{"formula": "BeCu3", "sg": "P63/mmc", "xc": "ML-r²SCAN", "bulk modulus B [GPa]": 160}
{"formula": "rubidium pentahydrogen diphosphate (RbH5P2O8)", "sg": "C2/c", "xc": "ML-r²SCAN", "ΔH_f [eV/atom]": -1.78}